Estimates, from a fitted model

# ML-estimated lattice part of the thermal conductivity [W/(m K)]; ML-estimated formation enthalpy [eV atom⁻¹]; ML-estimated melting point [K]; ML-estimated volume per atom V₀ [Å³]
Zr2Ni2InAs, 5.9 -0.79 1600 17.40
Sb3SnAsCd, 1.09 -0.06 680 28.2
KAlSe2 (potassium aluminum selenide), 1.44 -1.4 1100 28.3
Sn0.2Ti0.8S3, 2.59 -1.0 1000 20.3
ErAgO2 (erbium silver oxide), 12.7 -2.5 2000 15.92
Zn2AgB (zinc silver boride), 2.34 -0.03 960 13.33
RuGe0.16Sb2Te0.84, 1.30 -0.29 1200 23.7
La0.89Fe4Ir0.25Sb11.77 (lanthanum iron iridium antimonide) [Im-3, cubic], 1.40 -0.23 1200 22.3
BaCa2P4 (barium calcium phosphide), 1.87 -1.1 1500 25.0
FeAsO, 16.3 -1.0 1400 12.22
LiEuSe (lithium europium selenide), 2.54 -1.6 1500 24.1
ZnGeSb2, 7.3 -0.08 770 28.1
B2Fe0.02Mg0.98, 34.4 -0.23 2000 9.60
Ta0.8019V0.0081IrSb (tantalum vanadium iridium antimonide) [F-43m, cubic], 4.17 -0.46 1900 20.0
Eu3AlSb3 (europium aluminum antimonide), 1.11 -1.1 1500 32.3
RbK2SbS4, 0.59 -1.1 910 30.3
MnCuTe2 (manganese copper telluride), 2.56 -0.32 1000 25.4
Ni4Sb9.2Sn2.8, 2.57 -0.22 940 22.7
SrLiBiS3 (strontium lithium bismuth sulfide), 1.07 -1.3 1200 23.6
Al2Ag2Te3Se, 0.81 -0.50 1100 28.0
RuHg3, 1.43 0.16 860 20.1
Cu0.75Ag0.2InTe1.8S0.2, 1.63 -0.34 1000 29.4
Bi2Cu0.01Te0.18S2.82, 0.72 -0.31 1000 25.9
HgTe2 (mercury telluride) [Pa-3, cubic], 0.73 -0.12 760 30.9